Output of a DFT surrogate (not simulated directly).

When the (11-23) surface of TaHSe2 (R3m) is calculated with ML-DFT-r2SCAN, the surface energy σ is 0.67 J m⁻².

When the (0001) CeN2 surface (No. 193) is calculated with ML-DFT-r2SCAN, the surface energy σ is 1.10 J m⁻².

We ran ML-DFT-r2SCAN on the (001) surface of VIr2Si2 (I4/mmm) and found that its surface energy σ is 1.90 J m⁻².

When the (111) SnAu6W surface (No. 123) is calculated with ML-DFT-r2SCAN, the surface energy σ is 0.85 J m⁻².

We ran ML-DFT-r2SCAN on the (010) ZrInCuS3 surface (No. 63) and found that its surface energy σ is 0.14 J m⁻².

When the (11-2) CuCsPSe3 surface (No. 14) is calculated with ML-r²SCAN+rVV10, the surface energy σ is 0.26 J m⁻².

When the (010) surface of RhPt3In (Cmcm) is calculated with ML-DFT-r2SCAN, the surface energy σ is 1.57 J m⁻².

We ran ML-DFT-r2SCAN on the (0001) Ge4Tc surface (No. 166) and found that its surface energy σ is 0.78 J m⁻².